Surrogate-model predictions

Formula	Method	Remark	Work of separation [J/m2]
δ-Ni2Si (101) deposited on orthorhombic BaPd (010)	ML-r2SCAN+rVV10	-	1.9
bcc Nb (110) deposited on bcc Na (100)	ML-r2SCAN+rVV10	-	1
AlB2-type YbSi2 (10-11) deposited on PbFCl-type NdOCl (001)	ML-r2SCAN+rVV10	this method failed a lab check: work of separation	0.4
R3m MoS2(0001) on P-3m1 CaMg2As2(10-11)	ML-r2SCAN+rVV10	-	0.4
rhombohedral Zr3O (10-11) deposited on hexagonal MoC (10-10)	ML-r2SCAN+rVV10	-	4.5
Fm-3m NiSi2(111) on P21/c As2S3(010)	ML-r2SCAN+rVV10	this method failed a lab check: work of separation	0.5
η′-Cu6Sn5 (100) deposited on orthorhombic InS (100)	ML-r2SCAN+rVV10	this method failed a lab check: work of separation	0.6
scheelite-type ZrGeO4 (112) deposited on InSe (0001) [P-6m2]	ML-r2SCAN+rVV10	-	0.3
cubic Mo3Si (110) deposited on cubic CaS (100)	ML-r2SCAN+rVV10	this method failed a lab check: work of separation	1.7
cubic Ir (110) deposited on tetragonal Ir3Si (001)	ML-r2SCAN+rVV10	-	5.4
bcc Na (111) deposited on bcc V (100)	ML-r2SCAN+rVV10	-	1
orthorhombic SrNbO3 (100) deposited on tetragonal TiAl (001)	ML-r2SCAN+rVV10	-	2.8
Cmcm SrSn(111) on Pbam Ru5Si3(010)	ML-r2SCAN+rVV10	-	2.4
cubic HfC (100) deposited on tetragonal InGaAs2 (112) [zincblende (110)]	ML-r2SCAN+rVV10	this method failed a lab check: work of separation	1
rhombohedral RbTmO2 (0001) deposited on orthorhombic LaYO3 (100)	ML-r2SCAN+rVV10	-	0.3
orthorhombic BaPd (010) deposited on pyrite-type PdAs2 (110)	ML-r2SCAN+rVV10	-	1.6
cubic KCl (110) deposited on rock-salt KH (110)	ML-r2SCAN+rVV10	-	0.3
cubic LaPd3 (110) deposited on trigonal BaZnO2 (01-12)	ML-r2SCAN+rVV10	this method failed a lab check: work of separation	1.7
C2/m CuAl(001) on P-3m1 Ti2O(0001)	ML-r2SCAN+rVV10	-	3.7
hcp Er (0001) deposited on orthorhombic NiSi (111)	ML-r2SCAN+rVV10	-	3.9
B2 ErMg (110) deposited on cubic Li2AgSb (110)	ML-r2SCAN+rVV10	this method failed a lab check: work of separation	1.7
trigonal Ti3O (0001) deposited on rhombohedral MnTiO3 (0001)	ML-r2SCAN+rVV10	this method failed a lab check: work of separation	3.6
hexagonal LaGa2 (0001) deposited on orthorhombic TaNi3 (001)	ML-r2SCAN+rVV10	-	3.6
Fm-3m CoSi2(110) on C2/m Ni3Sn4(001)	ML-r2SCAN+rVV10	-	2.7